Machine-learning estimates for real and hypothetical materials.

When a dilute Cu solute in Rh is calculated with ML-r²SCAN, the ΔH_sol (elemental solute reference) is 0.3 eV.

We ran ML-r²SCAN on a dilute Ag solute in Al and found that its ΔH_sol (elemental solute reference) is 0.2 eV.

We ran ML-r²SCAN on a dilute Si solute in Pd and found that its ΔH_sol (elemental solute reference) is -1.8 eV.

We ran ML-r2SCAN+rVV10 on a dilute Pt solute in Ge (R-3m) and found that its ΔH_sol (elemental solute reference) is 0.1 eV.